NaCaSiO3(OH) [P21], Al on Si's site by ML-r2SCAN with HSE06 band edges (remark: further charges may be stable) => trap level E_t − E_v (0/-) 1.63 eV
InAgSe2 [I-42d], interstitial selenium by ML-r2SCAN+rVV10 with HSE06 band edges (remark: further charges may be stable) => trap level E_t − E_v (+/0) 0.20 eV
Zr2SiTe2 [P-3c1], (0001) surface by ML-r2SCAN+D4 => WF 5.26 eV
Si0.21875Sn0.78125/Ge0.875Sn0.125 on Si0.75Ge0.25(110) by ML-HSE06 + SOC (remark: this method failed a lab check) => valence band step from Ge0.875Sn0.125 to Si0.21875Sn0.78125 -0.03 eV
TaFeBe2O6 [P21/c], beryllium vacancy hopping, ion charge: 2, path: the easiest by ML-r2SCAN+U on a learned potential's paths => migration barrier 2.28 eV
WC on SiGe(110) by ML-r2SCAN with HSE06 band edges (remark: this method failed a lab check) => electron injection barrier 0.60 eV
Pd13Te3(111) (Fd-3m)/indium monoselenide (0001) (P63/mmc) interface by ML-r2SCAN+rVV10 (remark: this method failed a lab check) => work of separation 1.01 J/m2
lead sulfide (111) (Fm-3m)/zirconia(101) (P42/nmc) interface by ML-r2SCAN+rVV10 (remark: this method failed a lab check) => work of separation 0.32 J/m2
Al2In2Sb3As3 [Pmmm] by ML-r2SCAN+rVV10 => plasma energy 1.93 eV
C7H12O2 [Pnn2], C migration by the vacancy mechanism, charge: 1, path: the easiest by ML-HSE06 on a learned potential's paths => migration barrier 0.92 eV
VPt3/diamond(100) by ML-r2SCAN meta-GGA => energy per unit interface area 4.10 J/m2
LaZrGa [P4/nmm] by ML-r2SCAN meta-GGA => intrinsic resistivity at 300 K 83 μΩ cm
Chevrel Mo6MgS8 by ML-r2SCAN meta-GGA => bulk elastic modulus 75 GPa
CaTe2O6 [P-31m] by ML-PBEsol+U => optical dielectric constant 4.29
Ru2PdSn [Fm-3m] by ML-r2SCAN meta-GGA (remark: without LO-TO splitting) => highest phonon wavenumber at q = 0 (without LO–TO splitting) 201 cm^-1
glassy Al-Sr-La-O-N (cation ratio Al:Sr:La = 76:14:10, N/(N+O) = 0.27) by ML-r2SCAN meta-GGA (remark: a learned potential made the glass) => formation energy per atom -2.64 eV atom⁻¹